Predictions of a model fitted to DFT for real and hypothetical materials (not calculations).

Compound & Symmetry & Case & Theory & Remark & Result \\
\hline
Zr & P6/mmm & dilute Ca solute & ML-r2SCAN & - & solution energy referenced to the solute's elemental chemical potential 1.0 eV \\
YCrF$_5$ & C2/m, No. 12 & - & ML-r2SCAN+U & - & formation energy from the elements -3.7 eV atom⁻¹ \\
amorphous Te-Sn-Ta-O (cation ratio Te:Sn:Ta = 38:38:24) & - & - & ML-r2SCAN+rVV10 & a learned potential made the glass & formation energy -1.9 eV atom⁻¹ \\
amorphous iron-nickel-niobium (85 at.% Fe, 8 at.% Ni and 7 at.% Nb) & - & - & ML-r2SCAN & a learned potential made the glass & material density 7.9 g/cm³ \\
Ca$_6$Be$_9$Te$_3$N$_8$ & P$\bar{1}$, No. 2 & - & ML-r2SCAN and r2SCAN+rVV10 & - & ε$_s$ 13 \\
DyIr4Sn2 & I4/mcm & - & ML-r2SCAN & - & formation energy from the elements -0.4 eV atom⁻¹ \\
amorphous gallium-arsenic-selenium (20 at.% Ga, 19 at.% As and 61 at.% Se) & - & - & ML-r2SCAN+rVV10 & a learned potential made the glass & Young's modulus (Y) 22 GPa \\
KY$_2$BNO$_5$ & P3m1, No. 156 & - & ML-r2SCAN & - & hole effective mass 5 m_e \\
Pb(001) on La-ended La2SiO5(010) (X1 oxyorthosilicate structure) & - & - & ML-r2SCAN+rVV10 with HSE06 band edges & - & Φ$_{Bn}$ 2.5 eV \\
Sc$_3$ZrN & P2$_1$/m, No. 11 & - & ML-r2SCAN & - & shear modulus 50 GPa \\
β-Ga$_{1.25}$Al$_{0.75}$O$_3$/β-Al$_{1.25}$In$_{0.25}$Ga$_{0.5}$O$_3$ heterojunction, coherently strained to ($\bar{2}$01)-oriented β-Al$_{0.25}$Ga$_{1.75}$O$_3$ & - & - & an ML model of a dielectric-dependent hybrid + spin-orbit coupling & this method failed a lab check & E$_v$(β-Al$_{0.75}$Ga$_{1.25}$O$_3$) - E$_v$(β-Al$_{1.25}$In$_{0.25}$Ga$_{0.5}$O$_3$) 0.0 eV \\
Ti$_4$V$_5$Mo$_6$C$_9$ & Imma, No. 74 & (110)-oriented surface & ML-r2SCAN+rVV10 & - & work function 4.2 eV \\
SrPb3O4 & P-62c & - & ML-r2SCAN & - & ε$_∞$ (r2SCAN) 5.3 \\
scheelite-type CaWO$_4$(001) covered by Fe(110) & - & - & ML-r2SCAN+rVV10 with HSE06 band edges & - & Φ$_{Bn}$ 1.3 eV \\
KWTe$_2$ & P6$_3$/mmc, No. 194 & - & ML-r2SCAN & - & ε$_∞$ (r2SCAN) 11 \\
Cs$_2$Y$_2$HfS$_6$ & P1, No. 1 & - & ML-r2SCAN+rVV10 & - & effective mass of electrons 0.8 m_e \\